About these data: all values are estimated by a machine-learned model of the named method and are neither calculated nor measured. Some random noise has been added.

With estimated HSE06, the vacancy-dopant cluster binding energy (amount by which the neutral cluster lies below all its isolated neutral parts) for the MgGaV complex in Si is 4.27 eV.
If you need the neutral-pair binding energy (positive when the pair is more stable than its separate neutral parts) for the B interstitial as a nearest neighbour of an extra Pt atom between lattice sites in rutile SnO2, estimated HSE06 gives 0.0 eV.
Estimated r2SCAN | substitutional Al on the Si site at the plane of contact between Be5Au (relaxed from COD 1510596) and Si(001) (remark: an idealized interface) | segregation energy (minimum dopant energy over interface sites minus its energy within the semiconductor) | about -1.43 eV
Next is Sn(100)/Ni2B(101) (CuAl2 structure) with a sheet density of 3.8e14 S atoms per cm² between film and substrate (remark: not checked against measurements), where estimated r2SCAN puts the relaxed work of adhesion at 0.6 J/m2.
For a substitutional Ni atom in the first coordination shell of the Ta interstitial in germanium (remark: all defects neutral), estimated HSE06 gives the defect-pair binding energy as 2.57 eV.
If estimated HSE06 is used for a complex of one vacancy and three Ge and one Sn on adjoining lattice sites in silicon, the resulting overall cluster binding energy (all species neutral, positive when more stable than the fully separated parts) is about 2.6 eV.
Entry for one Mn atom in an interstitial position trapped at a vacancy left by a missing O atom in monoclinic ZrO2: estimated HSE06 pair stabilization energy (energy saved by combining two neutral defects into a neutral complex) = 1.5 eV.
Method: estimated HSE06; property: binding energy (drop in energy from two distant neutral defects to one neutral pair); structure: C occupying one Si site in the first coordination shell of the N_Si substitutional defect in silicon; value: about 0.9 eV.
Result for the Ir(111)-on-ilmenite-type ZnTiO3(0001) interface carrying 6.8 C atoms per square nanometre (remark: not checked against measurements), estimated r2SCAN level, impurity-modified work of separation: about 0.8 J/m².
Using estimated HSE06, we find that the pair dissociation energy (energy needed to split the neutral pair into isolated neutral defects) for a single Li interstitial directly beside interstitial Cr in LaAlO3 is 1.1 eV.
The entry for Se on a host lattice site sitting between the amorphous AlLaO3 film and the Ge(001) surface (remark: an idealized interface; a learned potential made the glass) records the estimated r2SCAN best-site segregation energy as -1.7 eV.
The value we adopt for the estimated r2SCAN interface segregation energy (referenced to the dopant inside the semiconductor, negative if the best interface site attracts it) of interstitial Pt at the interface between TaN and Ge(001) (remark: an idealized interface) is about -2.4 eV.
Estimated r2SCAN predicts the minimum segregation energy (interface minus semiconductor interior, at the most favourable site) for the In_Si substitutional defect at the Si(001) face beneath a layer of AuCu3 (remark: an idealized interface) to be -1.3 eV.
At the estimated r2SCAN level, the relaxed work of separation for Sc(0001) on TaN-ended ε-Fe2N-type Ta2N(11-21) with B impurities at 5.9e14 cm⁻² where the two meet (remark: not checked against measurements) is 3.36 J/m2.
Evaluating the work of adhesion (energy per area to part the interface into relaxed surfaces, leaving the impurity where the energy is lower) for fluorite-type CaF2(111) covered first with S impurities at 1.1e15 cm⁻² and then with Sn(100) (remark: not checked against measurements) with estimated r2SCAN gives about 0.1 J/m².
The short answer is that the estimated r2SCAN energy of segregation (dopant at the optimal interface site minus dopant in the semiconductor) for an interstitial F atom at the buried interface of Pt-covered Si(110) (remark: an idealized interface) is -2.0 eV.
The table lists the estimated r2SCAN+rVV10 relaxed work of separation (cost per unit area of detaching the film, with the impurity on the more favourable face) for Ce(111)/C54-type TiSi2(111) with 8.9e14 atoms/cm² of N between film and substrate (remark: this method has passed no lab check, and failed one on pairs that react) as 1.51 J/m².
When substitutional S at the plane of contact between C49-TiSi2 and Ge(001) (remark: an idealized interface) is treated with estimated r2SCAN, the interfacial dopant segregation energy is -3.7 eV.
